compound  space group  theory  predicted electronic band gap [eV]
Mn2Co2CaO8  Imm2  ML-r2SCAN+U  1.79
Li2CuZn2  R-3m  ML-r2SCAN meta-GGA  0.00
Co24GaAl7Ta4Sc28  I4/mmm  ML-r2SCAN meta-GGA  0.00
Au5Rh5V2Sc6Zr6  Immm  ML-r2SCAN meta-GGA  0.00
Cr4GePtO16  P-3  ML-r2SCAN+rVV10  1.75
Ta3Se7  Pmmn  ML-r2SCAN meta-GGA  0.00
Ca2AsN3  Cmc2_1  ML-r2SCAN meta-GGA  2.98
Co6Hf3SiGe3  Cmcm  ML-r2SCAN meta-GGA  0.00
PdNiLa2C  P4/mmm  ML-r2SCAN meta-GGA  0.00
InMnLaS3  Pnma  ML-TASK  1.91
FeIr2Cu6  P-3m1  ML-r2SCAN meta-GGA  0.00
Pt4PdCa5  P4/mmm  ML-r2SCAN meta-GGA  0.00